# Neural-network predictions (not simulated directly)

According to ML-r2SCAN, quasi-harmonic to first order, Pd$_4$Co$_{14}$Ti$_3$Ta$_2$Sc$_9$ (space group Im$\bar{3}$m, no. 229) has a mean linear thermal expansion at 300 K by r2SCAN of 9.2 10⁻⁶/K. At the ML-r²SCAN level, CoGe$_{53}$ (space group F$\bar{4}$3m, no. 216) shows a mean linear thermal expansion at 300 K of 6.7 ppm/K. According to ML-r²SCAN, GaTlRb$_2$S$_4$ (space group I$\bar{4}$2m, no. 121) has a mean linear thermal expansion at 300 K of 24.1 ppm/K. At the ML-r2SCAN, quasi-harmonic to first order level, La$_3$C$_2$ (space group R$\bar{3}$m, no. 166) shows a mean linear thermal expansion at 300 K by r2SCAN of 9.9 10⁻⁶/K.